Surrogate-model predictions for known or invented materials (not calculations).

Formula, Space group, Method, Predicted band-gap energy [eV]
ZnTl2O4, I41/amd, ML-r²SCAN, 0.07
Y4AlZrN, No. 63, ML-r²SCAN, 0.00
SrLaNiTaO6, No. 7, ML-r²SCAN+rVV10, 3.21
LiMg3ZnOsO6, No. 194, ML-r²SCANh, 1.14